Q: What does ML-r²SCAN give for Cu4 P3 (#215)?
A: The size of the spin polarisation at Fermi level is 5 %.